orthorhombic CsSbLu<sub>2</sub>O<sub>6</sub> [Pmn2<sub>1</sub>], Lu<sub>i</sub> center, at the chemical potential limit most favorable to the defect by ML-r²SCAN with HSE06 band edges (remark: further charges may be stable) -> formation energy with Fermi level in mid gap 3.64 eV
stannite-type copper magnesium tin selenide, V<sub>Cu</sub> center, at the chemical potential limit most favorable to the defect by ML-r²SCAN+rVV10 with HSE06 band edges (remark: further charges may be stable) -> formation energy with Fermi level in mid gap 0.41 eV
orthorhombic InSnSiN<sub>3</sub> [Pmn2<sub>1</sub>], Al<sub>Sn</sub> center by an ML model of the study of a defect (r²SCAN, against HSE06's band edges) (remark: further charges may be stable) -> defect's formation energy in mid-gap, under the growth that favours it 2.41 eV
tetragonal Al<sub>2</sub>CTe [I-42d], H<sub>i</sub> center by an ML model of the study of a defect (r²SCAN, against HSE06's band edges) (remark: further charges may be stable) -> defect's formation energy in mid-gap, under the growth that favours it 0.81 eV
SrAs2O4 [Pnma], O vacancy, in the growth that favours it most by ML-r²SCAN with HSE06 band edges (remark: further charges may be stable) -> formation energy with Fermi level in mid gap 1.61 eV
orthorhombic Zn<sub>3</sub>TeS<sub>2</sub> [Fdd2], Te<sub>Zn</sub> center, at the chemical potential limit most favorable to the defect by ML-r²SCAN+rVV10 with HSE06 band edges (remark: further charges may be stable) -> formation energy with Fermi level in mid gap 2.48 eV
trigonal lanthanum(III) oxide [P-3m1], Zr<sub>La</sub> center, at the chemical potential limit most favorable to the defect by ML-r²SCAN with HSE06 band edges (remark: further charges may be stable) -> formation energy with Fermi level in mid gap -0.44 eV
monoclinic Cu1 Pr1 S2 [P2<sub>1</sub>/c, #14], copper-on-sulfur antisite (CuS), in the growth that favours it most by ML-r²SCAN with HSE06 band edges (remark: further charges may be stable) -> formation energy with Fermi level in mid gap 2.02 eV